ML-r²SCAN gives KSmGe2S6 (P21) a vibrational free energy (1000 K) of -369 meV/atom.

ML-r2SCAN+rVV10 predicts that CrAsS4 (C2/m) has a vibrational free energy (1000 K) of -304 meV/atom.